Machine-learning estimates, not calculations

Formula, Symmetry, Case, Theory, Migration barrier [eV]
titanium(IV) oxide, No. 141, "diffusion of interstitial Fe, anatase, q = 0", ML-estimated r2SCAN meta-GGA, 0.78
zirconium oxide, No. 137, "diffusion of interstitial S, tetragonal, q = +2", ML-estimated r2SCAN meta-GGA, 1.3
gallium monoarsenide, No. 216, "diffusion of Ga-site Nb via Ga vacancies, zinc-blende, q = -1", estimated r2SCAN meta-GGA, 2.01
trisilicon tetranitride, No. 176, "diffusion of interstitial C, β-phase, q = +2", surrogate r2SCAN meta-GGA, 1.01
cadmium(II) telluride, No. 216, "diffusion of interstitial Pt, zinc-blende, q = 0", ML-predicted r2SCAN meta-GGA, 0.67
calcium difluoride, No. 225, "diffusion of interstitial Ga, fluorite-type, q = -1", ML-predicted HSE06 hybrid DFT, 0.74
aluminium oxide, No. 167, "diffusion of O-site Si via O vacancies, corundum, q = -2", surrogate r2SCAN meta-GGA, 4.97
zinc(II) sulfide, No. 216, "diffusion of Zn-site Hf via Zn vacancies, zinc-blende, q = 0", ML-estimated r2SCAN meta-GGA, 1.56
zinc telluride, No. 216, "diffusion of Zn-site Re via Zn vacancies, zinc-blende, q = -2", estimated HSE06 hybrid DFT, 1.66
lanthanum aluminum oxide, No. 167, "diffusion of interstitial Be, rhombohedral, q = +2", ML-r2SCAN meta-GGA, 1.26
Y2O3, Ia-3, "Co migration by the interstitial mechanism, bixbyite, charge +3", ML-predicted r2SCAN meta-GGA, 1.49
hafnium dioxide, No. 29, "diffusion of interstitial Ni, polar orthorhombic, q = +3", surrogate HSE06 hybrid DFT, 2.9
zinc monoxide, No. 186, "diffusion of interstitial As, wurtzite, q = +1", surrogate r2SCAN meta-GGA, 0.86
BN, F-43m, "Be migration by the interstitial mechanism, zinc-blende, charge +2", estimated r2SCAN meta-GGA, 1.72
carborundum, No. 216, "diffusion of Si-site Cu via Si vacancies, 3C, q = 0", ML-estimated HSE06 hybrid DFT, 4.3
carbon, No. 227, "diffusion of interstitial As, diamond-cubic, q = +1", ML-estimated r2SCAN meta-GGA, 4.29